# Surrogate-model predictions

Zr24Sc5Al7In2 (P4/mmm) by ML-DFT (r2SCAN) => reflectance at a wavelength of 550 nm 55.0 %
BaNa3LaNb3SbO14 (P21/c) by ML-r2SCAN+SOC => spin-splitting parameter α of the conduction band 0.0000 eV Å
Pnma Sr2Ge(100) on R-3m RbLuS2(0001) by ML-r2SCAN+rVV10 => interface dipole Δ 2.59 eV
LaLiSb2 (P4/nmm) by ML-r2SCAN+rVV10 => lattice vibrational free energy at 298 K -37 meV atom⁻¹
Sn3Ru2Rh3 (P-62m) by ML-DFT (r2SCAN) => width of the photon-energy range with hyperbolic dispersion 0.000 eV
Ga2Zr4Y5Se6 (P21/m) by ML-DFT (r2SCAN) => net spin moment 0.000 μB per atom
a-Si–Mg–Zr–Al–O (11.8 at.% Si, 11.4 at.% Mg, 9.5 at.% Zr, 5.3 at.% Al and 62 at.% O) by ML-r2SCAN+rVV10 (remark: a learned potential made the glass) => average cation CN 4.90
Ge3MoO6 (P6322) by ML-r2SCAN+rVV10 => net spin moment 0.000 μB per atom
MgK2Te2 (Ibam) by ML-r2SCAN+rVV10 => estimated SOC-corrected band gap 2.84 eV
KCuS (Pnma), F on S's site, in the growth that favours it most by ML-r2SCAN+rVV10 with HSE06 band edges (remark: further charges may be stable) => defect formation energy ΔH_D,q (q = 0, E_F = E_V) 2.89 eV
RuNi2BeY (P6/mmm) by ML-DFT (r2SCAN) => average interband contribution to Im(ε) in the 800–2500 nm range 46.2
HfNd2O5 (Pnma) by ML-r2SCAN shifted to the HSE06 gap => limiting efficiency of a 0.5-micrometre-thick solar cell based on the direct absorption spectrum 0.0 %
cubic ScSb(100) on top of cubic YSe(100) by ML-r2SCAN+rVV10 => contact potential difference Φ(ScSb) − Φ(YSe) 1.61 eV
AlMnAg2Te4 (I-4) by ML-r2SCAN+rVV10 => tensile modulus 24.8 GPa
VO4 (C2/c) by ML-r2SCAN+rVV10 => lattice vibrational free energy at 50 K 77.9 meV atom⁻¹
RbC4O2As2H3Se (C2/m) by ML-DFT (r2SCAN) => lattice vibrational free energy at 100 K 135.8 meV atom⁻¹
RuMnSc2 (P4/mmm) by ML-DFT (r2SCAN) => C33 146 GPa
Sr2Si2SO8 (Cmce) by ML-r2SCAN+rVV10 shifted to the HSE06 gap => estimated absorption edge offset above E_g 0.342 eV
TlK2CsCl4 (P2/m) by ML-r2SCAN+rVV10 => estimated smallest direct gap 4.47 eV
K6CuB4O10 (P-1) by ML-r2SCAN shifted to the HSE06 gap => estimated absorption edge offset above E_g 0.514 eV
Pt5Ga17Yb3La (P21/c) by ML-DFT (r2SCAN) => average interband contribution to Im(ε) in the 800–2500 nm range 41.9
pyroxene-type BiGaO3(100) on top of tetragonal MgH2(100) by ML-r2SCAN+rVV10 => interface dipole Δ -0.96 eV
Ba2V3S9H (P21/m) by ML-r2SCAN+U and HSE06 => refraction index 2.51
C2H4LiN5O6 (C2/c), (110) facet, from the bulk band edges by ML-DFT (r2SCAN) => E_vac − E_CBM 4.44 eV